ML-DFT (r2SCAN) gives Y2TcPdSi4 [Amm2, orthorhombic] an ε″ (interband, 1 eV) of 29.2.
ML-DFT (r2SCAN) gives Ba4Ag3Au [Pmm2, orthorhombic] an elastic stiffness constant C11 of 38 GPa.
ML-DFT (r2SCAN) gives ZrTiV5Hg3Pd2 [R3m] a hyperbolic spectral bandwidth Δ(ħω) of 0.000 eV.
ML-DFT (r2SCAN) predicts that Nb2VIr [P4/mmm, tetragonal] has an electronic density of states N(E_F) with SO coupling of 0.561 per eV per atom.